TaSi2–ZnO(000-1) interface
functional: ML-r2SCAN with HSE06 band edges
remark: this method failed a lab check
Schottky barrier to the conduction band: -0.01 eV

YPt2–Si(001) interface, with Te segregated at the interface
functional: ML-r2SCAN with HSE06 band edges
remark: this method failed a lab check
Schottky barrier to the conduction band: 0.40 eV

RhBi–Si(110) interface
functional: ML-r2SCAN with HSE06 band edges
remark: this method failed a lab check
Schottky barrier to the conduction band: 0.61 eV

Pd3Pb–O-terminated diamond(110) interface
functional: ML-r2SCAN with HSE06 band edges
remark: this method failed a lab check
Schottky barrier to the conduction band: 3.27 eV

NiGe–c-BN(110) interface
functional: ML-r2SCAN with HSE06 band edges
remark: this method failed a lab check
Schottky barrier to the conduction band: 2.79 eV

Pd3Sn–c-BN(001) interface
functional: ML-r2SCAN with HSE06 band edges
remark: this method failed a lab check
Schottky barrier to the conduction band: 3.47 eV

Sc5Si3–Si(001) interface, with Au segregated at the interface
functional: ML-r2SCAN with HSE06 band edges
remark: this method failed a lab check
Schottky barrier to the conduction band: 0.22 eV

Ti2In5 on Si(111), with segregated F
functional: ML-r2SCAN with HSE06 band edges
remark: this method failed a lab check
Schottky barrier to the conduction band: 0.44 eV

HfGe2–GaAs(001) interface
functional: ML-r2SCAN with HSE06 band edges
remark: this method failed a lab check
Schottky barrier to the conduction band: 0.64 eV

Zr3Cu4Si2–diamond(111) interface
functional: ML-r2SCAN with HSE06 band edges
remark: this method failed a lab check
Schottky barrier to the conduction band: 4.04 eV

Pd2Si–4H-SiC(0001) interface
functional: ML-r2SCAN with HSE06 band edges
remark: this method failed a lab check
Schottky barrier to the conduction band: 1.64 eV

Ca2N–diamond(111) interface
functional: ML-r2SCAN with HSE06 band edges
remark: this method failed a lab check
Schottky barrier to the conduction band: 3.99 eV

La3Sn7 on Ge(111)
functional: ML-r2SCAN with HSE06 band edges
remark: this method failed a lab check
Schottky barrier to the conduction band: 0.47 eV

Mo3Ge–c-BN(001) interface
functional: ML-r2SCAN with HSE06 band edges
remark: this method failed a lab check
Schottky barrier to the conduction band: 3.41 eV

VB2–AlGaN2(000-1) interface
functional: ML-r2SCAN with HSE06 band edges
remark: this method failed a lab check
Schottky barrier to the conduction band: 1.65 eV

NbNi3–β-Ga2O3(001) interface
functional: ML-r2SCAN with HSE06 band edges
remark: this method failed a lab check
Schottky barrier to the conduction band: 0.36 eV